crystal & symmetry & system & theory & remark & result \\
\hline
NaLiZnTe$_{2}$ & P3m1 & - & ML-r2SCAN meta-GGA & - & formation energy -0.9 eV per atom \\
Na(110) on OsO2(110) (rutile structure) & - & - & ML-r²SCAN+rVV10 & this method failed a lab check & work of separation 2.2 J/m² \\
KRhCdH$_{6}$ & P312 & (0001) surface & ML-r²SCAN+rVV10 & - & ionization energy 3.7 eV \\
Cs3MnH5 (cesium manganese hydride) & I4/mcm, no. 140 & - & ML-r2SCAN meta-GGA & without LO-TO splitting & highest zone-center phonon 1369 cm⁻¹ \\